Approximate values: calculated results with some random noise added.

The approximate HSE value of the segregation energy (from the interior of Si0.5Ge0.5) for Mg in place of Ge or Si at the interface of Si0.5Ge0.5 on Si(111) (1.95×10¹⁴ per cm²) (remark: the alloy is an ordered stand-in) is about 0.02 eV.
The approximate HSE value of the binding energy (positive if they attract) (between neutral defects) for a vacancy–Mg defect pair (V_N–Mg_B) in hexagonal BN is 6.4 eV.
The approximate HSE result for the migration barrier (in all three dimensions) of interstitial Ca (Caᵢ) diffusion in BN (F4̄3m, zinc-blende, charge state +2) (remark: In r2SCAN a form with the displaced host atom further from the guest, or the host further rearranged, lies up to 0.3 eV below the lowest compact form) is 2.16 eV.
We report the approximate r²SCAN (Ansatz, unrelaxed, k points: 4, spin orbit: False) shift of the electron barrier for the Sb-for-Si substitution at plane 5, site 1 (4-fold coordinated by Si) in a-Ti₀.₅₀Si₀.₅₀-on-Si contact sample 14 as about -0.7 eV.
For a system consisting of the interface between CuAu(101) and TiSi₂(111) (C54 structure), the approximate r²SCAN+rVV10 work of separation is 2.04 J/m².
